Surrogate-model predictions for materials that may not exist:

| Compound | Space group | Functional | Birefringence Δn at long wavelengths |
|---|---|---|---|
| La2MgVO6 | P21/c | ML-r2SCAN+U shifted to the HSE06 gap | 0.059 |
| KAsS3 | P21 | ML-r2SCAN+rVV10 shifted to the HSE06 gap | 0.31 |
| SbAsTe3 | C2/m | ML-r2SCAN+rVV10 shifted to the HSE06 gap | 1.38 |
| Y6MgInIO15 | P312 | ML-r2SCAN shifted to the HSE06 gap | 0.0192 |
| Cs8HfW2CO14 | I4 | ML-r2SCAN shifted to the HSE06 gap | 0.044 |
| CuZnGaSe3 | Cm | ML-r2SCAN shifted to the HSE06 gap | 0.067 |
| TlAgSn2Cl6 | R3 | ML-r2SCAN+rVV10 shifted to the HSE06 gap | 0.053 |
| Mn2YTaO6 | P21/c | ML-r2SCAN shifted to the HSE06 gap | 0.041 |
| MgB2O4 | Imma | ML-r2SCAN shifted to the HSE06 gap | 0.0263 |
| C5H6N6S4 | Imma | ML-r2SCAN+rVV10 shifted to the HSE06 gap | 0.43 |
| CsMgP | P4/nmm | ML-r2SCAN+rVV10 shifted to the HSE06 gap | 0.055 |
| CdLaSbS | R3m | ML-r2SCAN+rVV10 shifted to the HSE06 gap | 0.171 |
| (NCs4)4Rh(NO3)Cl6 | R32 | ML-r2SCAN+rVV10 shifted to the HSE06 gap | 0.029 |
| Nb2MoO6(SO4)2 | P-1 | ML-r2SCAN+rVV10 shifted to the HSE06 gap | 0.101 |
| Na4Al2HgHBr16 | Pm | ML-r2SCAN shifted to the HSE06 gap | 0.28 |
| Tl2SrP4O12 | I-4 | ML-r2SCAN shifted to the HSE06 gap | 0.0205 |
| ordered Rb2Sn0.25Ge0.75P2 | C2 | ML-r2SCAN+rVV10 shifted to the HSE06 gap | 0.248 |
| Ag3Mn(NpO3)6 | P-1 | ML-r2SCAN shifted to the HSE06 gap | 0.127 |
| Sr3Ta2S8 | P2/m | ML-r2SCAN+rVV10 shifted to the HSE06 gap | 0.134 |
| Na2YAl2Ag2SbS8 | Pm | ML-r2SCAN shifted to the HSE06 gap | 0.160 |
| Rb2Hg3S2 | C2/m | ML-r2SCAN+rVV10 shifted to the HSE06 gap | 0.62 |
| ZnBi2S4 | P-3m1 | ML-r2SCAN+rVV10 shifted to the HSE06 gap | 0.220 |
| Ba2Pt3O8 | R-3m | ML-r2SCAN shifted to the HSE06 gap | 0.198 |
| Na6In9Ag3Bi4Se24 | P4/nmm | ML-r2SCAN+rVV10 shifted to the HSE06 gap | 0.111 |
| SrLi4BeSnS6 | R3c | ML-r2SCAN shifted to the HSE06 gap | 0.028 |
| K2MgMoO2(PO4)2 | P41212 | ML-r2SCAN shifted to the HSE06 gap | 0.029 |
| Cu2MgCr4O8 | R-3m | ML-r2SCAN shifted to the HSE06 gap | 0.089 |
| Ag2VAsO6 | P21212 | ML-r2SCAN shifted to the HSE06 gap | 0.085 |
| Rb3Sc3UO8 | R-3m | ML-r2SCAN+rVV10 shifted to the HSE06 gap | 0.113 |
| Ag2Ni2TeO6 | C2/m | ML-r2SCAN+U shifted to the HSE06 gap | 0.050 |
| Sr4LiHf3In6F43 | C2/m | ML-r2SCAN shifted to the HSE06 gap | 0.073 |
| Si9H6FNO3Se | P-1 | ML-r2SCAN+rVV10 shifted to the HSE06 gap | 0.233 |